# Approximate values from a learned model for possibly hypothetical materials (not first-principles results)

With ML-DFT-r2SCAN, we obtain for Al1 As3 Zn3 (space group Cm, no. 8) a r²SCAN bandgap excluding SOC of 0.7 eV.
With ML-DFT-r2SCAN, we obtain for Ag2 S3 Se1 Y2 (space group Cm, no. 8) a r²SCAN bandgap excluding SOC of 1.5 eV.
Calculations on As1 Ca4 P1 Se1 (space group Cmcm, no. 63) with ML-DFT-r2SCAN yield a r²SCAN bandgap excluding SOC of 1.3 eV.
Calculations on O11 Sb2 Ti1 Zn4 (space group Fd-3m, no. 227) with ML-DFT-r2SCAN yield a r²SCAN bandgap excluding SOC of 2.7 eV.